A fitted model's guesses for possibly hypothetical materials (not calculations).

## tetragonal BiOF [P4/nmm], (001) facet
ML-r²SCAN+D4 results
valence band maximum below the vacuum level: 6.96 eV

## orthorhombic Cr5Hf3F4 [Pmma]
ML-DFT (r2SCAN) results
plasma energy ħω_p: 2.16 eV

## orthorhombic Tl2PbCu(NO2)6 [Fmmm]
ML-r²SCAN and HSE06 results
static dielectric constant κ: 16.6

## melt-quenched amorphous Al0.43Si0.3La0.27O1.65
an ML model of a learned potential results
density ρ: 3.80 g/cm³

## In0.375Ga0.625As0.6875Sb0.3125/AlGaAs (Al content 62.5%) heterostructure, pseudomorphic on InP(001)
ML-HSE06 + SOC results
remark: this method failed a lab check
valence band offset of In0.375Ga0.625As0.6875Sb0.3125 with respect to Al0.625Ga0.375As: 0.55 eV

## InAs/AlP on InP(001)
ML-HSE06 + SOC results
remark: this method failed a lab check
valence band offset of InAs with respect to AlP: 0.76 eV

## zincblende MgO, chlorine atom occupying an oxygen lattice site, in the growth that favours it most
ML-r²SCAN with HSE06 band edges results
remark: further charges may be stable
defect formation energy with EF halfway between the VBM and CBM: -0.28 eV

## TlReO2F4 [P-421m]
ML-r²SCAN and HSE06 results
optical dielectric constant: 2.75

## monoclinic La22Bi28Pd21 [C2/m]
ML-r²SCAN+rVV10 results
E_f: -0.97 eV/atom

## cubic Rb2Pu2TcBr10Cl4 [Fm-3m]
ML-r²SCAN+rVV10 results
electron band mass: 12.0 m0

## triclinic RbHf4Nb2N9 [P-1]
ML-DFT (r2SCAN) results
G-modulus: 35.6 GPa

## monoclinic Cu5O2(SeO3)2Br2 [P21/c]
ML-DFT (r2SCAN) results
mh*: 7.5 m0